These calculated values have been blurred a little, so none is exact

beta-Si3N4, B on Si's site next to B on Si's site by approximate HSE06 (remark: the host may rearrange around B_Si–B_Si(+1); the host may rearrange around B_Si–B_Si(0)) => position of the +1/0 level above the VBM 0.47 eV
wurtzite GaN (P63mc), Be on Ga's site next to Be on Ga's site by approximate HSE06 (remark: the host may rearrange around Be_Ga–Be_Ga(+1)) => association energy for Be_Ga(0) + Be_Ga(0) + h⁺ → Be_Ga–Be_Ga(+1) 1.22 eV